# Machine-learning estimates for known or invented materials (not first-principles results)

According to ML-r²SCAN, Sr<sub>2</sub>AuPtRu<sub>4</sub> (space group Amm2, No. 38) has a T<sub>Debye</sub> of 252 K. At the ML-r²SCAN level, YLa5Rh6 (space group Cmmm) shows a T<sub>Debye</sub> of 169 K. At the ML-r²SCAN level, BaFe2Te4 (space group I4/m) shows a T<sub>Debye</sub> of 145 K. At the ML-r²SCAN level, Cu<sub>2</sub>TiCd (space group P6<sub>3</sub>/mmc, No. 194) shows a T<sub>Debye</sub> of 333 K. At the ML-r²SCAN level, MnPt6Zn5 (space group Cmmm) shows a T<sub>Debye</sub> of 302 K. According to ML-r2SCAN+U, Pd<sub>2</sub>FeO<sub>5</sub> (space group Cmcm, No. 63) has a T<sub>Debye</sub> of 439 K. According to ML-r2SCAN+U, Ba3Fe3B3Se8O4 (space group P-1) has a T<sub>Debye</sub> of 217 K. At the ML-r²SCAN level, Y<sub>6</sub>BiO<sub>12</sub> (space group Cm, No. 8) shows a T<sub>Debye</sub> of 471 K. According to ML-r²SCAN, Ba<sub>2</sub>RhIn<sub>8</sub> (space group P4/mmm, No. 123) has a T<sub>Debye</sub> of 220 K. According to ML-r²SCAN, Hf<sub>2</sub>Pd (space group I4/mmm, No. 139) has a T<sub>Debye</sub> of 264 K. At the ML-r²SCAN level, Sr<sub>2</sub>Rh<sub>4</sub>GaSb<sub>3</sub> (space group P-4m2, No. 115) shows a T<sub>Debye</sub> of 245 K. According to ML-r2SCAN+rVV10, Si<sub>6</sub>H<sub>8</sub>ClCuLi<sub>2</sub> (space group C2/c, No. 15) has a T<sub>Debye</sub> of 362 K.